GaSb₀.₈₁₂₅P₀.₁₈₇₅/Al₀.₅In₀.₅As interface, pseudomorphic on InP(001) / ML-HSE06+SOC (remark: this method failed a lab check) / hole barrier from the first layer into the second: 0.92 eV
ditantalum boride (101)/CuPd(110) interface / ML-r2SCAN+rVV10 (remark: this method failed a lab check) / work of separation: 4.39 J/m²